# Values estimated by a neural network (not calculations)

We ran ML-r²SCAN+rVV10 on La<sub>6</sub>CBi<sub>2</sub>P (space group Fm-3m, No. 225) and found that its cohesive energy is 5.11 eV/atom.
When Pt<sub>6</sub>CoNb (space group C2/m, No. 12) is calculated with ML-r²SCAN, the cohesive energy is 6.11 eV/atom.
When Cu<sub>9</sub>V<sub>3</sub>Nb<sub>7</sub>Mg<sub>14</sub> (space group P4/mmm, No. 123) is calculated with ML-r²SCAN, the cohesive energy is 3.61 eV/atom.
We ran ML-r²SCAN on Zn3Ag2 (space group I4/mmm) and found that its cohesive energy is 2.02 eV/atom.
When Rh<sub>3</sub>ZrGe<sub>2</sub> (space group C2/m, No. 12) is calculated with ML-r²SCAN, the cohesive energy is 5.75 eV/atom.
We ran ML-r²SCAN on Sn<sub>14</sub>MnMg (space group Cc, No. 9) and found that its cohesive energy is 3.02 eV/atom.
When Au3Pd5 (space group Cmmm) is calculated with ML-r²SCAN, the cohesive energy is 3.93 eV/atom.
We ran ML-r²SCAN on Zn<sub>6</sub>MgCa<sub>5</sub> (space group Pc, No. 7) and found that its cohesive energy is 1.96 eV/atom.
When AlCaO<sub>2</sub> (space group P4/mmm, No. 123) is calculated with ML-r²SCAN, the cohesive energy is 5.57 eV/atom.
We ran ML-r²SCAN on GaNiAsTe (space group I2<sub>1</sub>2<sub>1</sub>2<sub>1</sub>, No. 24) and found that its cohesive energy is 3.44 eV/atom.
When Ag2AuSn (space group I-4m2) is calculated with ML-r²SCAN, the cohesive energy is 3.08 eV/atom.
We ran ML-r²SCAN+rVV10 on GaMg<sub>3</sub>As<sub>2</sub>P (space group Cm, No. 8) and found that its cohesive energy is 3.22 eV/atom.
When GaIr<sub>2</sub>Y<sub>2</sub> (space group P4/mmm, No. 123) is calculated with ML-r²SCAN, the cohesive energy is 5.92 eV/atom.
We ran ML-r²SCAN on Bi<sub>5</sub>Zr<sub>3</sub>Mg<sub>2</sub>La<sub>3</sub>Ca<sub>2</sub> (space group P3m1, No. 156) and found that its cohesive energy is 3.94 eV/atom.
When MnVB<sub>8</sub>Ir<sub>2</sub> (space group P-6m2, No. 187) is calculated with ML-r²SCAN, the cohesive energy is 6.30 eV/atom.
When Au<sub>2</sub>IrBa<sub>6</sub> (space group Pnnm, No. 58) is calculated with ML-r²SCAN, the cohesive energy is 3.35 eV/atom.
When Zr<sub>12</sub>Hf<sub>15</sub>N<sub>7</sub> (space group C2/m, No. 12) is calculated with ML-r²SCAN, the cohesive energy is 6.67 eV/atom.
When PdTc (space group P-3m1) is calculated with ML-r²SCAN, the cohesive energy is 5.21 eV/atom.
We ran ML-r²SCAN on O<sub>5</sub>Ge<sub>2</sub>Sb<sub>2</sub> (space group C2/m, No. 12) and found that its cohesive energy is 4.42 eV/atom.
We ran ML-r²SCAN on Bi<sub>8</sub>Ta<sub>7</sub>HfSb<sub>28</sub>P<sub>4</sub> (space group P4/mmm, No. 123) and found that its cohesive energy is 3.61 eV/atom.
When BaThO3 (space group Pnma) is calculated with ML-r²SCAN, the cohesive energy is 6.96 eV/atom.
When IrGaCa<sub>2</sub>O<sub>6</sub> (space group C2/m, No. 12) is calculated with ML-r²SCAN, the cohesive energy is 5.26 eV/atom.
When Cs4Cd2SeTiTe8 (space group P-42m) is calculated with ML-r²SCAN+rVV10, the cohesive energy is 2.97 eV/atom.
When TiIn<sub>2</sub>Sc<sub>2</sub> (space group I4/mmm, No. 139) is calculated with ML-r²SCAN, the cohesive energy is 3.89 eV/atom.